Estimates, from a fitted model

# ML-estimated room-temperature thermal conductivity [W/(m K)]; ML-estimated modulus of compression [GPa]; ML-estimated formation enthalpy [eV/atom]; ML-estimated Debye temperature [K]
In2Sb3Br2 | 0.8 21.9 -0.40 160
KBaF3 | 2.4 40.1 -3.67 280
Zn0.7Ba0.3Se | 1.1 46.3 -1.30 230
Ta3MoO6 | 3.7 222 -2.44 400
Na3VO4 (trisodium orthovanadate) (I-43m) | 2.6 49.1 -2.29 430
RbSmMo2W2Se12 | 1.1 33.0 -0.75 180
ZnPb4O9 | 2.8 143 -1.03 280
Eu2GeO4 | 3.0 85 -2.87 330
BaBe2Sb2 | 3.9 50.1 -0.49 280
Hf4Ag12S13 | 0.41 53 -0.75 170
La3Ga5SnF14 | 1.0 46.9 -3.05 260
TlO | 2.0 59 -0.78 160
TaFe2Te2 | 3.2 51 -0.26 200
AgHgBr3 | 0.30 17.8 -0.55 110
LiY0.6Lu0.4F4 | 4.3 84 -4.05 390
CeB2Sb3 | 6.1 83 -0.34 290